{"compound": "MgSeO3", "space_group": "P6_3/mmc", "method": "ML-r2SCAN+rVV10", "effective mass of a hole (m*_h) [mₑ]": 2.19}
{"compound": "fcc Cu", "system": "isolated Ga solute atom", "method": "ML-r2SCAN", "solution energy E_sol (elemental solute reference) [eV]": -0.45}
{"compound": "amorphous Hf56Ta24Al20 oxide", "method": "ML-r2SCAN+rVV10", "remark": "a learned potential made the glass", "formation energy relative to the pure elements [eV/atom]": -3.46}
{"compound": "a-Ta-Si-Lu-O (cation ratio Ta:Si:Lu = 81:10:9)", "method": "ML-r2SCAN+rVV10", "remark": "a learned potential made the glass", "formation energy relative to the pure elements [eV/atom]": -3.08}
{"compound": "sodium chromium oxide (Na2CrO4)", "space_group": "Pnma", "method": "ML-r2SCAN", "ε_s": 5.75}
{"compound": "Cs3Sn2Br3Cl4", "space_group": "Immm", "method": "ML-r2SCAN+rVV10", "predicted band gap [eV]": 1.13}
{"compound": "Sr3Zn4Si2", "space_group": "C2/m", "method": "ML-r2SCAN, quasi-harmonic to first order", "r²SCAN orientation-averaged coefficient of linear thermal expansion at 300 K [×10⁻⁶ K⁻¹]": 15.4}
{"compound": "Al0.875Ga0.125As0.75P0.25/Al0.625Ga0.375As on Al0.9375Ga0.0625P(110)", "method": "ML-HSE06 with spin–orbit coupling", "remark": "this method failed a lab check", "valence-band offset (Al0.875Ga0.125As0.75P0.25 minus Al0.625Ga0.375As) [eV]": -0.32}